Rough figures, taken from calculations and perturbed at random.

Approximate r2SCAN upper-bound migration barrier for 3D percolation for migration of the H interstitial in orthorhombic Si2N2O (Cmc2_1, orthorhombic, +1 charge state): 2.2 eV.
Modelling the β-Ga2O3–β-Al0.25In0.5Ga1.25O3 heterointerface, pseudomorphic on β-Al0.25In0.25Ga1.5O3(010) (remark: this method failed a lab check: barrier for holes) with approximate dielectric-dependent hybrid with spin–orbit coupling, one finds that the valence-band offset (first layer minus the second layer) is -0.14 eV.
For a system consisting of F as an interstitial at the interface of In0.25Ga0.75N on GaN(0001) (0.95×10¹⁴ per cm²), the approximate r2SCAN impurity segregation energy (interface minus bulk GaN) is -0.55 eV.
Approximate r2SCAN metastable trap level Et − Ev (-/2-) for La_Hf–La_Hf in monoclinic HfZrO4 (Pc, an ordered alloy) (remark: La_Hf–La_Hf(-2) can rearrange into a lower defect; La_Hf–La_Hf can rearrange into a lower defect): about -0.14 eV.
Within the approximate HSE06 with spin–orbit coupling approximation, the conduction-band offset (second layer minus the first layer) for GaAs0.75P0.25/GaAs on GaAs(001) takes the value -0.2 eV.
Approximate r2SCAN predicts the change in band lineup (Al0.25Ga0.75As minus GaAs) for a substitutional In impurity (Al or Ga site) at the Al0.25Ga0.75As/GaAs(001) interface (1.56×10¹⁴ per cm²) to be about -0.01 eV.
With approximate r2SCAN+rVV10 with HSE06 band edges, the n-type barrier height for Zr(0001) on a Si2N2O(010) substrate is about 3.16 eV.
